Estimated by a model fitted to DFT

crystal & symmetry & case & method & remark & result \\
\hline
monoclinic hafnium oxide & P2_1/c, #14 & defect pair of the lithium interstitial and silicon incorporated on the hafnium sublattice (Li_{i}–Si_{Hf}) & ML-estimated hybrid DFT (HSE06) & shallow levels aren't counted & (0/-) CTL above the VBM 4.63 eV \\
rutile TiO2 & P42/mnm & Te on O's site next to interstitial K & ML-predicted hybrid DFT (HSE06) & shallow levels aren't counted & (3+/+) CTL above the VBM 1.39 eV \\
alpha-alumina & - & defect pair of the sodium interstitial and nitrogen incorporated on the oxygen sublattice (Na_{i}–N_{O}) & estimated hybrid DFT (HSE06) & shallow levels aren't counted & (+/0) CTL above the VBM 2.38 eV \\
α-quartz silica & - & defect pair of the potassium interstitial and calcium incorporated on the silicon sublattice (K_{i}–Ca_{Si}) & ML-estimated hybrid DFT (HSE06) & shallow levels aren't counted & (0/-) CTL above the VBM 2.28 eV \\
4H-SiC & P63mc & S on C's site next to S on C's site & estimated hybrid DFT (HSE06) & shallow levels aren't counted & (+/0) CTL above the VBM 2.82 eV \\
ordered Hf0.5Zr0.5O2 & Pc, #7 & defect pair of nitrogen incorporated on the oxygen sublattice and arsenic incorporated on the hafnium sublattice (N_{O}–As_{Hf}), alloy with ordered site occupancy & ML-estimated hybrid DFT (HSE06) & shallow levels aren't counted & (2-/4-) CTL above the VBM 5.05 eV \\
beta-Ga2O3 & C2/m & Sn on Ga's site next to interstitial Na & surrogate hybrid DFT (HSE06) & shallow levels aren't counted & (2+/0) CTL above the VBM 4.13 eV \\
sinoite (disilicon dinitride oxide) & - & defect pair of niobium incorporated on the silicon sublattice and lanthanum incorporated on the silicon sublattice (Nb_{Si}–La_{Si}) & ML-predicted hybrid DFT (HSE06) & shallow levels aren't counted & (2+/+) CTL above the VBM 0.43 eV \\
beta-silicon nitride & P6_3/m, #176 & defect pair of the nitrogen vacancy and tin incorporated on the silicon sublattice (V_{N}–Sn_{Si}) & ML-hybrid DFT (HSE06) & shallow levels aren't counted & (-/3-) CTL above the VBM 4.58 eV \\
2H-tungsten diselenide & - & defect pair of zinc incorporated on the tungsten sublattice and rhenium incorporated on the tungsten sublattice (Zn_{W}–Re_{W}) & ML-estimated hybrid DFT (HSE06) & shallow levels aren't counted & (2-/3-) CTL above the VBM 1.09 eV \\
alpha-quartz germanium dioxide & - & defect pair of magnesium incorporated on the germanium sublattice and chlorine incorporated on the oxygen sublattice (Mg_{Ge}–Cl_{O}) & estimated hybrid DFT (HSE06) & shallow levels aren't counted & (+/0) CTL above the VBM 2.03 eV \\
monoclinic zirconia & P2_1/c, #14 & defect pair of a native zirconium interstitial and the fluorine interstitial (Zr_{i}–F_{i}) & surrogate hybrid DFT (HSE06) & shallow levels aren't counted & (3+/2+) CTL above the VBM 3.3 eV \\
w-aluminum nitride & - & defect pair of scandium incorporated on the aluminum sublattice and calcium incorporated on the aluminum sublattice (Sc_{Al}–Ca_{Al}) & surrogate hybrid DFT (HSE06) & shallow levels aren't counted & (0/-) CTL above the VBM 1.08 eV \\
tungstenite (tungsten disulfide) & P6_3/mmc, #194 & defect pair of oxygen incorporated on the sulfur sublattice and fluorine incorporated on the sulfur sublattice (O_{S}–F_{S}) & ML-hybrid DFT (HSE06) & shallow levels aren't counted & (0/-) CTL above the VBM 1.41 eV \\
molybdenite (molybdenum disulfide) & P6_3/mmc, #194 & defect pair of tungsten incorporated on the molybdenum sublattice and silver incorporated on the molybdenum sublattice (W_{Mo}–Ag_{Mo}) & ML-estimated hybrid DFT (HSE06) & shallow levels aren't counted & (0/-) CTL above the VBM 0.43 eV \\
cubic yttrium oxide & Ia-3, #206 & defect pair of the sodium interstitial and sodium incorporated on the yttrium sublattice (Na_{i}–Na_{Y}) & ML-estimated hybrid DFT (HSE06) & shallow levels aren't counted & (0/-) CTL above the VBM 0.73 eV \\
wurtzite beryllium oxide & - & defect pair of the hydrogen interstitial and the carbon interstitial (H_{i}–C_{i}) & surrogate hybrid DFT (HSE06) & shallow levels aren't counted & (3+/+) CTL above the VBM 2.33 eV \\
silicon-I & - & defect pair of the lithium interstitial and the carbon interstitial (Li_{i}–C_{i}) & ML-hybrid DFT (HSE06) & shallow levels aren't counted & (0/-) CTL above the VBM 1.05 eV \\
zinc-blende GaSb & F-43m & vacancy of Sb next to interstitial K & surrogate hybrid DFT (HSE06) & shallow levels aren't counted & (0/-) CTL above the VBM 0.68 eV \\
MgO (magnesium oxide) & Fm-3m, #225 & defect pair of tellurium incorporated on the oxygen sublattice and iron incorporated on the magnesium sublattice (Te_{O}–Fe_{Mg}) & ML-estimated hybrid DFT (HSE06) & shallow levels aren't counted & (0/-) CTL above the VBM 5.91 eV \\
wurtzite ZnO & P63mc & Hf on Zn's site next to Ta on Zn's site & estimated hybrid DFT (HSE06) & shallow levels aren't counted & (4+/3+) CTL above the VBM 1.31 eV \\
c-indium oxide & - & defect pair of iodine incorporated on the oxygen sublattice and beryllium incorporated on the indium sublattice (I_{O}–Be_{In}) & surrogate hybrid DFT (HSE06) & shallow levels aren't counted & (3+/2+) CTL above the VBM 0.52 eV \\
wurtzite GaN & P63mc & Na on Ga's site next to Si on N's site & ML-estimated hybrid DFT (HSE06) & shallow levels aren't counted & (2-/3-) CTL above the VBM 3.04 eV \\
InGaZnO4 (IGZO) & P2/m, #10 & defect pair of the vanadium interstitial and tungsten incorporated on the gallium sublattice, alloy with ordered site occupancy & estimated hybrid DFT (HSE06) & shallow levels aren't counted & (4+/3+) CTL above the VBM 1.76 eV \\
germanium-I & - & defect pair of chlorine at a substitutional site and bismuth at a substitutional site (Cl_{Ge}–Bi_{Ge}) & ML-estimated hybrid DFT (HSE06) & shallow levels aren't counted & (+/0) CTL above the VBM 0.45 eV \\